Estimates, from a fitted model

# ML-estimated bandgap [electronvolts]; ML-estimated bulk modulus [GPa]
CsNdCdS₃, 3.12 28.9
CsAg₅(PO₄)₂, 2.67 62
Sm₂S₂.₇₆O₀.₂₄, 2.60 85
Cs₃Ga₂AlSe₆, 2.86 17.4
Mo₁.₇₅₁Cr₀.₃₀₉O₃, 1.30 201
CeErO₃, 2.95 147
Ba₂Sn, 0.66 21.6
ZnSc₂S₁.₉₆Se₂.₀₄, 1.65 76